Estimates, from a fitted model

For each compound: ML-estimated band gap E_g [eV]; ML-estimated formation enthalpy [eV/atom]; ML-estimated modulus of rigidity [GPa]
NaLaGeS4 (P21/c): 3.3 -1.46 17
K$_{2}$Pb$_{0.8}$Sn$_{0.2}$Cl$_{4}$ (potassium lead tin chloride): 3.7 -1.76 8
Ba$_{2}$Eu$_{0.15}$Sr$_{0.85}$As$_{2}$ (barium europium strontium arsenide): 1.0 -1.27 18
Li$_{2}$CuGeSe$_{4}$: 1.5 -0.73 17
Ca$_{0.95}$Cd$_{0.05}$O (calcium cadmium oxide) (Fm-3m, No. 225): 6.3 -3.19 76
Si$_{0.05}$Ge$_{2.95}$Bi$_{3}$O$_{10.5}$: 3.5 -1.62 36
CaTaSe2: 0.69 -1.34 44
Ce$_{0.92}$Yb$_{0.08}$GeO$_{4}$: 2.9 -2.85 62
K$_{8}$Zn$_{3}$Ag$_{6}$Ge$_{3}$Se$_{16}$: 2.0 -0.80 12
InAs$_{0.31}$Sb$_{0.69}$: 0.12 -0.19 24
CaEuSSe: 2.1 -2.39 32
SrDyCuO$_{3}$ (strontium dysprosium copper oxide): 3.3 -2.80 41
P$_{2}$Pt$_{2.1}$Pd$_{0.9}$S$_{8}$: 1.9 -0.40 12
Ca$_{2}$NaAlO$_{4}$ (calcium sodium aluminum oxide): 6.1 -3.11 62
Mg$_{0.1}$Ni$_{0.9}$SiN$_{2}$: 2.6 -0.76 100
MnSnSb$_{2}$Se$_{6}$: 0.8 -0.42 17
SrVCoClO$_{4}$: 2.0 -2.39 30
Cu$_{0.21}$Ag$_{0.21}$Bi$_{2}$Se$_{3}$ (copper silver bismuth selenide): 0.64 -0.31 16
B(AsS2)2: 2.5 -0.27 9
Fe<sub>2</sub>Tb<sub>2</sub>CuO<sub>7</sub>: 1.6 -2.53 67
Fe$_{0.93}$Mn$_{0.07}$Te$_{0.98}$S$_{0.02}$: 0.54 -0.17 20
TbOF: 6.4 -4.21 70
KTe$_{2}$S$_{6}$: 1.9 -0.31 9
Cs3Ag9W2Se10: 1.5 -0.48 9